Surrogate-model predictions

Cmcm BaZnOS(011) on P63/mmc MnTe(0001) by ML-estimated r²SCAN+rVV10 -> separation work 0.7 J/m^2
P4/nmm SnO(001) on Fm-3m Cs2ZrCl6(100) by ML-estimated r²SCAN+rVV10 -> separation work 0.2 J/m^2
film of CaSe (100) (Fm$\bar{3}$m) on Ba$_{2}$CaWO$_{6}$ (110) (I4/m) by ML-estimated r²SCAN+rVV10 -> separation work 1.2 J/m^2
film of HoHg (111) (Pm$\bar{3}$m) on VNi$_{3}$ (112) (I4/mmm) by ML-estimated r²SCAN+rVV10 -> separation work 3.2 J/m^2
film of ScAl$_{3}$ (111) (Pm$\bar{3}$m) on Ba$_{2}$MgWO$_{6}$ (111) (Fm$\bar{3}$m) by ML-estimated r²SCAN+rVV10 (remark: this method failed a lab check: work of separation) -> separation work 1.8 J/m^2
Ta(110) on Mo2N(100) (anti-anatase structure) by ML-estimated r²SCAN+rVV10 (remark: this method has passed no lab check, and failed one on pairs that react) -> ideal work of separation (W$_{sep}$) 4.4 J/m^2
film of TiSi$_{2}$ (010) (Cmcm) on Gd$_{2}$BiO$_{2}$ (001) (I4/mmm) by ML-estimated r²SCAN+rVV10 -> separation work 2.5 J/m^2
film of K$_{3}$As (0001) (P6$_{3}$/mmc) on ZnAl$_{2}$O$_{4}$ (111) (Fd$\bar{3}$m) by ML-estimated r²SCAN+rVV10 -> separation work 2.2 J/m^2
film of AlB$_{2}$ (0001) (P6/mmm) on Ti (10$\bar{1}$0) (P6$_{3}$/mmc) by ML-estimated r²SCAN+rVV10 -> separation work 5.9 J/m^2
film of Cr$_{5}$B$_{3}$ (112) (I4/mcm) on YSi$_{2}$ (001) (I4$_{1}$/amd) by ML-estimated r²SCAN+rVV10 -> separation work 3.6 J/m^2
film of Rb$_{2}$O (110) (Fm$\bar{3}$m) on GaP (110) (F$\bar{4}$3m) by ML-estimated r²SCAN+rVV10 -> separation work 0.6 J/m^2
interface between Mg (0001) and BaO-ended BaZrO$_{3}$ (001) by ML-estimated r²SCAN+rVV10 (remark: this method failed a lab check: a work of adhesion's change between two substrates) -> ideal work of separation (W$_{sep}$) 0.6 J/m^2
film of HfSe$_{2}$ (0001) (P$\bar{3}$m1) on YCuS$_{2}$ (001) (Pnma) by ML-estimated r²SCAN+rVV10 -> separation work 0.3 J/m^2
I41/amd BaCu2O2(112) on P-3m1 CaMg2As2(10-11) by ML-estimated r²SCAN+rVV10 -> separation work 0.9 J/m^2
P-31m CdAs2O6(10-10) on P21/m TiS3(001) by ML-estimated r²SCAN+rVV10 -> separation work 0.3 J/m^2
Ti(0001) on MgB-ended MgB2(10−14) (aluminium diboride structure) by ML-estimated r²SCAN+rVV10 (remark: this method has passed no lab check, and failed one on pairs that react) -> ideal work of separation (W$_{sep}$) 3.8 J/m^2
film of Ba$_{2}$Nb$_{5}$O$_{9}$ (001) (P4/mmm) on Pt (100) (Fm$\bar{3}$m) by ML-estimated r²SCAN+rVV10 -> separation work 2.2 J/m^2
film of Ga (001) (Cmce) on Ag$_{3}$Sn (001) (Pmmn) by ML-estimated r²SCAN+rVV10 -> separation work 1.2 J/m^2
film of TaB (001) (Cmcm) on CuInS$_{2}$ (110) (I$\bar{4}$2d) by ML-estimated r²SCAN+rVV10 (remark: this method failed a lab check: work of separation) -> separation work 2.2 J/m^2
C2/m NbAs2(20-1) on Fm-3m Co2FeAl(111) by ML-estimated r²SCAN+rVV10 -> separation work 3.1 J/m^2
film of MgTe$_{2}$ (100) (Pa$\bar{3}$) on HfZrO$_{4}$ (001) (P2$_{1}$) [ferroelectric hafnia (100)] by ML-estimated r²SCAN+rVV10 -> separation work 0.8 J/m^2
film of Au (111) (Fm$\bar{3}$m) on HfRu (110) (Pm$\bar{3}$m) by ML-estimated r²SCAN+rVV10 -> separation work 3.5 J/m^2
film of BAs (111)B (F$\bar{4}$3m) on CrGeTe$_{3}$ (0001) (R$\bar{3}$) by ML-estimated r²SCAN+rVV10 -> separation work 0.4 J/m^2
film of ThTe (100) (Pm$\bar{3}$m) on Al (100) (Fm$\bar{3}$m) by ML-estimated r²SCAN+rVV10 -> separation work 3.1 J/m^2